crystal & space group & system & method & remark & result \\
\hline
amorphous Al90Co10 oxide & - & - & ML-r2SCAN with HSE06's shift & a learned potential made the glass; this method failed a lab check & predicted Tauc gap 4.46 eV \\
Bi$_{21}$P$_{24}$Os$_3$O$_{16}$ & P2$_1$3, no. 198 & O vacancy (v$_{\mathrm{O}}$) diffusion, ion charge: -2, path: the easiest & ML-r2SCAN+rVV10 on a learned potential's paths & - & migration barrier 1.49 eV \\
C$_{15}$H$_{13}$FN$_2$O & P2$_1$, no. 4 & (10-2) slab & ML-r2SCAN+rVV10 & - & surface energy 0.12 J/m2 \\
Cs2Au3 & Immm & - & ML-r²SCAN & - & bulk modulus 30.6 GPa \\